Machine-learning estimates, not calculations

{"formula": "silicon", "case": "bismuth substituting for silicon paired with a chromium interstitial", "xc": "ML-estimated HSE06", "remark": "shallow levels aren't counted", "E(+2/+1) − E_VBM [eV]": 0.53}
{"formula": "wurtzite AlN", "case": "Mn-on-Al substitution immediately neighbouring a single Al vacancy", "xc": "surrogate HSE06", "pair binding energy (Mn_Al(+1) + v_Al(+1) → Mn_Al–v_Al(+2)) [eV]": 0.38}
{"formula": "bulk 2H-MoS2", "case": "As on S's site next to Li on Mo's site", "xc": "surrogate HSE06", "remark": "shallow levels aren't counted", "location of ε(+1/0) above the valence band edge [eV]": 0.2}
{"formula": "HfZrO4", "sg": "Pc", "case": "Fe_Zr-H_i pair, an ordered alloy", "xc": "estimated HSE06", "association energy for Fe_Zr(-3) + H_i(-1) → Fe_Zr–H_i(-4) [eV]": -0.02}
{"formula": "monoclinic HfO2", "sg": "#14", "case": "defect pair of the vanadium interstitial and a Br atom occupying an O lattice site", "xc": "ML-HSE", "binding energy (positive if they attract) (Fermi level at mid-gap) [eV]": -0.28}
{"formula": "α-quartz SiO2", "case": "Sr replacing a Si atom paired with a F interstitial", "xc": "surrogate HSE06", "binding energy of the complex formed via Sr_Si(0) + F_i(-1) → Sr_Si–F_i(-1) [eV]": 2.01}
{"formula": "diamond (C)", "case": "Y on C's site next to interstitial C", "xc": "surrogate HSE06", "remark": "shallow levels aren't counted", "ε(-1/-2) − E_V [eV]": 4.99}
{"formula": "wurtzite GaN", "case": "Cu on Ga's site next to Ge on Ga's site", "xc": "surrogate HSE06", "remark": "shallow levels aren't counted", "transition level below conduction band (+1/0) [eV]": 2.92}
{"formula": "3C-SiC", "sg": "F-43m", "case": "Mg occupying one C site as a nearest neighbour of a single Cl atom replacing C", "xc": "ML-HSE06", "energy gain upon Cl_C(+3) + Mg_C(-1) → Cl_C–Mg_C(+2) [eV]": 1.83}
{"formula": "zinc-blende CdTe", "case": "substitutional S on the Te sublattice next to Si replacing a Cd atom", "xc": "estimated HSE06", "binding energy for S_Te(0) + Si_Cd(+2) → S_Te–Si_Cd(+2) [eV]": -0.05}
{"formula": "Sc2O3", "case": "Br interstitial [-1], bixbyite", "xc": "surrogate r2SCAN", "hopping barrier for long-range diffusion [eV]": 1.68}
{"formula": "CaF2", "sg": "Fm-3m", "case": "-2 state of Sr on Ca moving with a neighbouring V_Ca, fluorite-type", "xc": "ML-estimated r2SCAN", "diffusion barrier [eV]": 2.53}
{"formula": "bixbyite In2O3", "sg": "Ia-3", "case": "Be at an In site paired with C at an O site", "xc": "ML-predicted HSE06", "remark": "shallow levels aren't counted", "location of ε(+5/+3) above the valence band edge [eV]": 1.94}
{"formula": "InGaZnO4", "sg": "P2/m", "case": "Be-on-Zn substitution adjacent to substitutional Ag on the Ga site, an ordered alloy", "xc": "estimated HSE06", "remark": "shallow levels aren't counted", "transition level above valence band (-1/-2) [eV]": 1.61}
{"formula": "α-Al2O3", "sg": "R-3c", "case": "Sr_Al-Al_i pair", "xc": "surrogate HSE06", "binding energy (positive if they attract) (between neutral defects) [eV]": 7.77}
{"formula": "rutile GeO2", "sg": "P42/mnm", "case": "Al-on-Ge substitution and C on the O sublattice on neighbouring sites", "xc": "estimated HSE06", "E_B (neutral) [eV]": 1.79}
{"formula": "diamond-cubic Ge", "sg": "Fd-3m", "case": "1NN complex of Bi occupying one Ge site with the Li interstitial", "xc": "surrogate HSE06", "binding energy in the neutral charge state [eV]": 0.06}
{"formula": "Y2O3", "case": "-1 state of interstitially diffusing B, bixbyite", "xc": "surrogate r2SCAN", "diffusion barrier [eV]": 1.75}
{"formula": "A-type La2O3", "case": "1NN complex of substitutional Ga on the La site with one Cr atom in an interstitial position", "xc": "ML-HSE06", "fixed-charge binding energy (q = +3) [eV]": 0.94}
{"formula": "CuAu-type InGaAs2", "case": "Sb at a site normally held by In paired with a single Te atom replacing As at nearest-neighbour distance, an ordered alloy", "xc": "ML-HSE06", "binding energy (attraction positive) for Sb_In(+2) + Te_As(+1) + 2 e⁻ → Sb_In–Te_As(+1) [eV]": -0.4}
{"formula": "zinc-blende InP", "case": "Sn_In-Cr_i complex", "xc": "surrogate HSE06", "remark": "shallow levels aren't counted", "transition level above valence band (+2/+1) [eV]": 0.65}
{"formula": "β-Si3N4", "case": "single Ta atom replacing Si next to substitutional Hf on the Si site", "xc": "surrogate HSE06", "binding energy (positive if they attract) (Hf_Si(0) + Ta_Si(0) → Hf_Si–Ta_Si(0)) [eV]": 0.54}
{"formula": "monoclinic ZrO2", "sg": "P21/c", "case": "Ba_Zr substitutional defect as a nearest neighbour of a single H interstitial", "xc": "ML-HSE06", "binding energy of the complex formed via Ba_Zr(+1) + H_i(+1) → Ba_Zr–H_i(+2) [eV]": 0.25}
{"formula": "rhombohedral LaAlO3", "case": "interstitially diffusing Mn, q = +3", "xc": "estimated r2SCAN", "migration barrier [eV]": 1.51}
{"formula": "ZnSe", "sg": "F-43m", "case": "vacancy-mediated Ni diffusion, zinc-blende, on Zn's site, paired with a vacancy of Zn, charge -2", "xc": "ML-HSE06", "long-range migration barrier [eV]": 1.37}
{"formula": "bulk 2H-WS2", "case": "O at an interstitial site next to a single B atom replacing W", "xc": "ML-HSE06", "remark": "shallow levels aren't counted", "ε(-1/-2) above the valence band maximum [eV]": 0.82}
{"formula": "hexagonal BN", "case": "K_i interstitial paired with an extra, interstitial N atom", "xc": "ML-estimated HSE06", "remark": "shallow levels aren't counted", "depth of the 0/-1 level below the CBM [eV]": 2.05}
{"formula": "zinc-blende GaAs", "case": "complex of O at a site normally held by As and the Se-on-As substitution at nearest-neighbour separation", "xc": "estimated HSE06", "binding energy for E_F pinned at the conduction band's bottom [eV]": 0.71}